Learned estimates of DFT results for possibly hypothetical materials.

Crystal	Symmetry	System	Theory	Remark	Result
tetragonal Bi3O2S3	I4/mmm, #139	As_S center	an ML model of the study of a defect (r²SCAN+rVV10, against HSE06's band edges)	further charges may be stable	formation energy of the defect with the Fermi level at mid-gap, under growth conditions that favour it 1.3 eV
triclinic samarium manganese rhodium oxide Sm2MnRhO6	P-1, #2	Zr_Sm center, growth conditions giving the lowest defect formation energy	ML-r²SCAN with HSE06 band edges	further charges may be stable	midgap formation energy 1.3 eV
tetragonal indium aluminum arsenide InAl2As3	I-4m2, #119	Mn_In center	an ML model of the study of a defect (r²SCAN, against HSE06's band edges)	further charges may be stable	formation energy of the defect with the Fermi level at mid-gap, under growth conditions that favour it 0.3 eV
trigonal In3AlSeS5	P31, #144	Ti_Al center	an ML model of the study of a defect (r²SCAN, against HSE06's band edges, with one trapped carrier's self-interaction removed)	further charges may be stable	formation energy of the defect with the Fermi level at mid-gap, under growth conditions that favour it 0.5 eV
MgHgZn2Se4	I-42m	La on Hg's site, in the growth that favours it most	ML-r²SCAN+rVV10 with HSE06 band edges	further charges may be stable	midgap formation energy 1.4 eV
hexagonal scandium aluminum carbide ScAl3C3	P63/mmc, #194	Al_C center, growth conditions giving the lowest defect formation energy	ML-r²SCAN with HSE06 band edges	further charges may be stable	midgap formation energy 4.5 eV
monoclinic K6Si2O7	P21/c, #14	Cr_Si center, growth conditions giving the lowest defect formation energy	ML-r²SCAN with HSE06 band edges	further charges may be stable	midgap formation energy 0.2 eV
orthorhombic V8Sb8Se3S21	Pnma, #62	W_V center, growth conditions giving the lowest defect formation energy	ML-r²SCAN+rVV10 with HSE06 band edges	further charges may be stable	midgap formation energy 0.8 eV